Estimates, from a fitted model

# ML-estimated band gap E_g [electronvolts]; ML-estimated melting temperature T_m [K]; ML-estimated Debye temperature θ_D [K]; ML-estimated compression modulus [GPa]
Rb0.25Cs0.75BiS2 (P21/c) 1.41, 985, 147, 21
C8 Mn2 O8 Pb1 3.31, 931, 285, 41
MgGa1.9In0.1S4 3.47, 1311, 315, 53
K3In3Si7O20 5.32, 1725, 503, 80
Ge0.59Te0.2Pb0.41S0.8 0.97, 920, 192, 39
As3 Mg4 Na1 1.54, 1450, 324, 41
Dy1 O1 P1 Se2 1.73, 1167, 216, 47
Ga2SiTe3 1.10, 847, 183, 27